Estimates, from a fitted model

Columns: ML-estimated Young's modulus [gigapascals]; ML-estimated atomic volume Ω [Å³]
YP2 is 127 20.0
La2Sm2Tm2Ge6O21 is 134 13.80
Ta6DyS8 is 152 18.38
Ge5P2S2F10 is 21.6 18.31
Ga4CdS7 is 61 22.0
Nb0.78Pb0.22 is 120 18.65
Ba0.92Fe3.8Ru0.2Sb12.04 is 128 23.0
V2SC is 270 11.52
Ta0.54Cu0.46 is 219 15.05
CdLaI5 is 22.0 39.8
AlZnMn6N2 is 208 11.73
VTmSe4 is 53 23.6
La0.75Ca0.25 is 32.2 39.0
Ta0.4V0.6C is 492 9.99
ErCu2H12Ru4 is 125 7.78
ZrVCl is 105 18.86